A fitted model's guesses for real and hypothetical materials (not first-principles results)

Calculations on Fm$\bar{3}$m Rb$_{2}$PbCl$_{6}$ (100)/Fm$\bar{3}$m NbC (100) with ML-r²SCAN+rVV10 (remark: this method failed a lab check) yield a W$_{sep}$ of 0.55 J m-2.
Calculations on Fm$\bar{3}$m PbS (100)/R$\bar{3}$m GeSb$_{2}$Te$_{4}$ (0001) with ML-r²SCAN+rVV10 (remark: this method failed a lab check) yield a W$_{sep}$ of 0.37 J m-2.
With ML-r²SCAN+rVV10, we obtain for R$\bar{3}$m KLaO$_{2}$ (0001)/C2/m CuNbO$_{3}$ (110) (remark: this method failed a lab check) a W$_{sep}$ of 0.45 J m-2.
Calculations on I4$_{1}$md NbP (001)/I4/mmm Bi$_{2}$O$_{2}$Se (112) with ML-r²SCAN+rVV10 (remark: this method failed a lab check) yield a W$_{sep}$ of 2.94 J m-2.
Calculations on Pm$\bar{3}$m HfIr$_{3}$ (100)/P4/nmm Bi$_{2}$OS$_{2}$ (001) with ML-r²SCAN+rVV10 (remark: this method failed a lab check) yield a W$_{sep}$ of 2.98 J m-2.
Calculations on Fd$\bar{3}$m C (111)/P4$_{2}$/mnm TaO$_{2}$ (100) with ML-r²SCAN+rVV10 (remark: this method failed a lab check) yield a W$_{sep}$ of 3.90 J m-2.
With ML-r²SCAN+rVV10, we obtain for Fm$\bar{3}$m Pt (100)/Fm$\bar{3}$m KBr (100) (remark: this method failed a lab check) a W$_{sep}$ of 0.65 J m-2.
With ML-r²SCAN+rVV10, we obtain for Pm$\bar{3}$m HfRu (110)/Im$\bar{3}$m W (100), lattice match 4 (remark: this method failed a lab check) a W$_{sep}$ of 5.00 J m-2.
Calculations on Imm2 SrSi$_{6}$N$_{8}$ (100)/F$\bar{4}$3m TiNiSn (110) with ML-r²SCAN+rVV10 (remark: this method failed a lab check) yield a W$_{sep}$ of 2.80 J m-2.
Calculations on P4/mmm TiAlN$_{2}$ (001) [rock salt (100)]/F$\bar{4}$3m InSb (111)B, lattice match 2 with ML-r²SCAN+rVV10 (remark: this method failed a lab check) yield a W$_{sep}$ of 1.43 J m-2.
Calculations on I41/amd TiO2(112) on I-4 ZnIn2Se4(100) with ML-r²SCAN+rVV10 (remark: this method failed a lab check) yield a W$_{sep}$ of 0.30 J m-2.
Calculations on P6/mmm Li3N(11-20) on P42/mnm SnO2(110), fit 2 with ML-r²SCAN+rVV10 (remark: this method failed a lab check) yield a W$_{sep}$ of 2.13 J m-2.
With ML-r²SCAN+rVV10, we obtain for Fm-3m InTe(100) on P4/nmm AgLaOS(102) (remark: this method failed a lab check) a W$_{sep}$ of 0.69 J m-2.
Calculations on P6$_{3}$/mmc Mg (10$\bar{1}$0)/4H SiC (0001)A with ML-r²SCAN+rVV10 (remark: this method failed a lab check) yield a W$_{sep}$ of 3.01 J m-2.
With ML-r²SCAN+rVV10, we obtain for F$\bar{4}$3m SiC (110)/Pnma CaTiO$_{3}$ (010), lattice match 4 (remark: this method failed a lab check) a W$_{sep}$ of 2.42 J m-2.
With ML-r²SCAN+rVV10, we obtain for I4/mmm MoSi2(001) on R-3m TlErS2(0001) (remark: this method failed a lab check) a W$_{sep}$ of 0.36 J m-2.
Calculations on Fm$\bar{3}$m LiBr (100)/Fm$\bar{3}$m MgS (100) with ML-r²SCAN+rVV10 (remark: this method failed a lab check) yield a W$_{sep}$ of 0.47 J m-2.
Calculations on Pm$\bar{3}$m SrTiO$_{3}$ (100)/Fm$\bar{3}$m Mg$_{2}$Ge (110) with ML-r²SCAN+rVV10 (remark: this method failed a lab check) yield a W$_{sep}$ of 1.27 J m-2.
With ML-r²SCAN+rVV10, we obtain for C2/m TaAs2(20-1) on Pm-3m KMnF3(100) (remark: this method failed a lab check) a W$_{sep}$ of 0.70 J m-2.
Calculations on Fm-3m NaI(100) on P21/c SrNb2O6(010), fit 2 with ML-r²SCAN+rVV10 (remark: this method failed a lab check) yield a W$_{sep}$ of 0.52 J m-2.
Calculations on Pnma CaSc2O4(001) on P4mm BaTiO3(210), fit 2 with ML-r²SCAN+rVV10 (remark: this method failed a lab check) yield a W$_{sep}$ of 1.78 J m-2.
Calculations on C2/c Bi$_{2}$Se$_{3}$O$_{10}$ (11$\bar{1}$)/F$\bar{4}$3m ZnS (110) with ML-r²SCAN+rVV10 (remark: this method failed a lab check) yield a W$_{sep}$ of 0.40 J m-2.
With ML-r²SCAN+rVV10, we obtain for Pmn2$_{1}$ Cu$_{2}$MgSiS$_{4}$ (010)/Fm$\bar{3}$m ZrO$_{2}$ (111), lattice match 2 (remark: this method failed a lab check) a W$_{sep}$ of 0.60 J m-2.
Calculations on Fm$\bar{3}$m ZrC (100)/P6$_{3}$/mmc MoSe$_{2}$ (0001) with ML-r²SCAN+rVV10 (remark: this method failed a lab check) yield a W$_{sep}$ of 0.57 J m-2.